Estimated by a model fitted to DFT

With estimated r²SCAN+rVV10, we obtain for hexagonal LiPd (101̄0) deposited on CrSi2-type NbGe₂ (0001) an ideal work of separation of 3.08 J/m².
Calculations on hexagonal Zr (101̄0) deposited on monoclinic TaON (100) with estimated r²SCAN+rVV10 (remark: this method failed a lab check: work of separation) yield an ideal work of separation of 3.13 J/m².
With estimated r²SCAN+rVV10, we obtain for Fm-3m KI(100) on F-43m CdS(110) an ideal work of separation of 0.26 J/m².
With estimated r²SCAN+rVV10, we obtain for P63/mcm Ti5Si3(10-10) on F-43m TbNiSb(110) (remark: this method failed a lab check: work of separation) an ideal work of separation of 2.92 J/m².
Calculations on body-centered cubic Li (100) deposited on B2 YbIn (111) with estimated r²SCAN+rVV10 yield an ideal work of separation of 1.71 J/m².
With estimated r²SCAN+rVV10, we obtain for trigonal Ta₂C (0001) deposited on tetragonal Pt₃Ge (101) an ideal work of separation of 5.39 J/m².
Calculations on Pm-3m HfRu(110) on Fm-3m Rh(111) with estimated r²SCAN+rVV10 yield an ideal work of separation of 5.1 J/m².
Calculations on tetragonal WO₃ (001) deposited on PbFCl-type NdSF (001) with estimated r²SCAN+rVV10 yield an ideal work of separation of 0.62 J/m².